Learned estimates of DFT results for real and hypothetical materials (not calculations):

ML-HSE06 with spin–orbit coupling run on Ga0.5625Al0.4375Sb/GaAs heterostructure on ZnTe(001) (remark: this method failed a lab check) finished: ΔEv (Al0.4375Ga0.5625Sb relative to GaAs) = 0.2 eV